Read every value below as a machine-learned estimate of what the stated method would give, not as a calculation or measurement. Some random noise has been added.

For a single Ba atom replacing Zr as a nearest neighbour of the C_O substitutional defect in ZrSiO4, the neutral binding energy (referenced to the two isolated neutral defects, positive if pairing is favoured) at the ML-estimated HSE06 level of theory is 3.0 eV.
This section concerns substitutional Pd on the Sc site with a single Hf atom replacing Sc as its nearest neighbour in Sc2O3 (Ia-3), whose pair binding strength (energy by which the neutral pair lies below its separate neutral constituents) in ML-estimated HSE06 is 0.9 eV.
This section concerns a vacancy left by a missing O atom adjacent to one Te atom in place of a host O atom in θ-Al2O3, whose neutral-pair binding energy (positive when the pair is more stable than its separate neutral parts) in ML-estimated HSE06 is about 0.09 eV.
The ML-estimated HSE06 pairwise binding energy for the defect formed when the V_Be defect captures one H atom in an interstitial position in BeO (P63mc) (remark: all defects neutral) is 8.18 eV.
If you need the defect binding energy (pair and separate parts all uncharged, positive means bound) for the nearest-neighbour configuration of Ga occupying one N site and Pd at a site normally held by Si in orthorhombic Si2N2O, ML-estimated HSE06 gives 6.7 eV.
The ML-estimated HSE06 result for the pairwise binding energy of C at an interstitial site in the first coordination shell of the Cr_Zr substitutional defect in Hf0.5Zr0.5O2 in hafnia's polar orthorhombic form, with Hf and Zr in alternate (001) planes (remark: all defects neutral) is 2.9 eV.
For a system consisting of Bi on the O sublattice and substitutional Cl on the O site side by side in anatase TiO2, the ML-estimated HSE06 pair binding energy (neutral charge states, negative if unbound) is about 2.12 eV.
The ML-estimated HSE06 neutral-pair binding energy (positive when the pair is more stable than its separate neutral parts) for a defect pair in Y2O3 with a single Mn interstitial next to the Co_i defect is 1.19 eV.
ML-estimated HSE06 | an extra Cr atom between lattice sites directly beside the S interstitial in La2O3 | association energy (energy released on pairing, with all species neutral) | 4.5 eV
Here the pair binding energy (neutral charge states, negative if unbound) for the Pt interstitial paired with an interstitial Ag atom at nearest-neighbour distance in orthorhombic Si2N2O is given by ML-estimated HSE06 as 1.3 eV.
For the nearest-neighbour configuration of an interstitial Cu atom and the Li_Ga substitutional defect in GaSb (remark: all defects neutral), the pairwise binding energy expected from ML-estimated HSE06 is about 1.5 eV.
Within the ML-estimated HSE06 approximation, the neutral complex binding energy for the first-neighbour pair formed by Bi on the O sublattice and a single S interstitial in HfZrO4 (Pc) takes the value about 1.24 eV.
